Surrogate-model predictions

At the estimated r2SCAN+rVV10 level, Ir(111) bonded to W₂C(111) (remark: this method has passed no lab check, and failed one on pairs that react) shows a work of separation of 4.4 J/m². According to estimated r2SCAN+rVV10, a film of Ta₅Ge₃(110) on La₂O₂Se(0001) (remark: this method failed a lab check: work of separation) has a work of separation of 2.1 J/m². At the estimated r2SCAN+rVV10 level, a film of ZrSiSe(001) on cubic C(110) (remark: this method failed a lab check: work of separation) shows a work of separation of 1.23 J/m². According to estimated r2SCAN+rVV10, I4/mcm V5Si3(100) on Fm-3m BaS(100) (remark: this method failed a lab check: work of separation) has a work of separation of 1.67 J/m². According to estimated r2SCAN+rVV10, a film of Ba₂ZnO₃(001) on NdN(100) has a work of separation of 1.04 J/m². At the estimated r2SCAN+rVV10 level, a film of KSmS₂(101̄1) on MgO(100) shows a work of separation of 0.27 J/m². According to estimated r2SCAN+rVV10, CuPd(110) on NaF(001) (rock salt structure) (remark: this method failed a lab check: a work of adhesion's change between two substrates) has a work of separation of 0.48 J/m². According to estimated r2SCAN+rVV10, P63mc CdS(10-10) on R-3m Th3N4(01-15) has a work of separation of 0.83 J/m². At the estimated r2SCAN+rVV10 level, Fm-3m K2PdCl6(100) on Fm-3m GeTe(100) shows a work of separation of 0.18 J/m². According to estimated r2SCAN+rVV10, a film of ZrH₂(112) on Ag(100) has a work of separation of 1.94 J/m². According to estimated r2SCAN+rVV10, a film of Ta₅B₆(010) on TbNiSb(110) (remark: this method failed a lab check: work of separation) has a work of separation of 3.19 J/m². According to estimated r2SCAN+rVV10, a film of InBr(110) on CaCN₂(011̄2) has a work of separation of 0.37 J/m². At the estimated r2SCAN+rVV10 level, a film of AuSn(0001) on Tl(0001) shows a work of separation of 1.62 J/m². According to estimated r2SCAN+rVV10, a film of Nb₄N₅(001) on Na₂HgO₂(001) (remark: this method failed a lab check: work of separation) has a work of separation of 1.04 J/m². At the estimated r2SCAN+rVV10 level, Sc(0001) bonded to CaWO₄(001) (remark: this method failed a lab check: a work of adhesion's change between two substrates) shows a work of separation of 2.02 J/m². At the estimated r2SCAN+rVV10 level, a film of B(101̄1) on MgTiO₃(0001) shows a work of separation of 2.68 J/m². At the estimated r2SCAN+rVV10 level, a film of Cu(100) on Zn₂V₂O₇(110) (remark: this method failed a lab check: work of separation) shows a work of separation of 1.15 J/m². According to estimated r2SCAN+rVV10, a film of ErMg(100) on LaGaO₃(001) (remark: this method failed a lab check: work of separation) has a work of separation of 2.62 J/m². According to estimated r2SCAN+rVV10, CuZn(110) bonded to Si-terminated Ti₃SiC₂(0001) (remark: this method has passed no lab check, and failed one on pairs that react) has a work of separation of 2.69 J/m². At the estimated r2SCAN+rVV10 level, a film of HfTe₃(001) on body-centered cubic W(110) shows a work of separation of 1.77 J/m². At the estimated r2SCAN+rVV10 level, a film of RuO₂(110) on YNi₂(100) shows a work of separation of 3.61 J/m². According to estimated r2SCAN+rVV10, Fm-3m Co2MnSi(111) on P4/nmm LaSF(001) (remark: this method failed a lab check: work of separation) has a work of separation of 1.81 J/m². According to estimated r2SCAN+rVV10, a film of PaAs₂(001) on Ni₃Sn₄(201̄) has a work of separation of 1.52 J/m². According to estimated r2SCAN+rVV10, Fm-3m YH2(111) on R-3m Bi3Se4(0001) has a work of separation of 1.93 J/m².